Surrogate-model predictions

Li(110) on a TiSi2(010) (C49 type) substrate | estimated r2SCAN+rVV10 (remark: this method has passed no lab check, and failed one on pairs that react) | work of separation: 1.92 J/m²
Pnma Pt3Ge2(100)/Pm-3m CoGa(110) junction | estimated r2SCAN+rVV10 | work of separation: 3 J/m²
Fm-3m Co2MnGa(100) on Pnma BaH2(001) | estimated r2SCAN+rVV10 (remark: this method failed a lab check: work of separation) | work of separation: 1.73 J/m²
P42/mnm IrO2(100)/I4/mcm TlInSe2(100) junction | estimated r2SCAN+rVV10 (remark: this method failed a lab check: work of separation) | work of separation: 1.15 J/m²
I41/amd ZrSiO4(100) on P42/mnm MgH2(110) | estimated r2SCAN+rVV10 | work of separation: 0.97 J/m²
I41md TaP(001)/Imm2 SrSi6N8(100) junction | estimated r2SCAN+rVV10 (remark: this method failed a lab check: work of separation) | work of separation: 3.68 J/m²
Cmcm Hf3AlN(021)/P21/m TaS3(10-2) junction | estimated r2SCAN+rVV10 | work of separation: 2.74 J/m²
P6322 Ni3N(0001)/P63/mmc PtSb(10-11) junction | estimated r2SCAN+rVV10 | work of separation: 2.96 J/m²
Fm-3m Pb(100)/P63/mmc InSe(0001) junction | estimated r2SCAN+rVV10 (remark: this method failed a lab check: work of separation) | work of separation: 0.36 J/m²
Fd-3m LaPt2(111)/P-31m BaSb2O6(11-20) junction | estimated r2SCAN+rVV10 (remark: this method failed a lab check: work of separation) | work of separation: 3.42 J/m²
I4/mcm Pt3Ge(101) on C2/m TaTe2(20-1) | estimated r2SCAN+rVV10 | work of separation: 1.15 J/m²
Ag(001) on InTaO4(−111) (wolframite structure) | estimated r2SCAN+rVV10 (remark: this method failed a lab check: a work of adhesion's change between two substrates) | work of separation: 0.82 J/m²